formula, symmetry, functional, result
C2/c ZnSiO3(110) on F-43m AlP(110), -, ML-r²SCAN+rVV10, interfacial dipole energy 0.38 eV
ZrScZn₉Bi, R-3m, ML-r2SCAN meta-GGA, RMS Fermi velocity 5.49 ×10⁵ m/s
K5TcO6, C2/m, ML-r2SCAN meta-GGA, predicted smallest direct gap 2.01 eV
BaCa₅Zn₆, Cmmm, ML-r2SCAN meta-GGA, mean acoustic wave velocity 2.55 km/s